Crystal & Space group & Case & Method & Remark & Result \\
\hline
F-terminated diamond(110)–PdSi interface & - & - & ML-r²SCAN & - & specific interface energy γ$_{i}$ -3.51 J m-2 \\
PtLi$_{2}$Se$_{2}$ & Cmc2$_{1}$, #36 & substitutional Fe impurity at the Li site & ML-r2SCAN with HSE06 band edges & further charges may be stable & E(0/+) - E$_{VBM}$ 1.31 eV \\
AlMgSiO$_{x}$ glass (Al:Mg:Si = 69:18:13) & - & - & an ML model of a learned potential & - & density 2.80 g/cc \\
In$_{0.0625}$Al$_{0.8125}$Ga$_{0.125}$N–In$_{x}$Al$_{1-x}$N (x = 0.0625) heterointerface (substrate: Mg$_{0.125}$Zn$_{0.875}$O(10$\bar{1}$0)) & - & - & ML-HSE06+SOC & this method failed a lab check & VBO (first layer relative to the second layer) 0.07 eV \\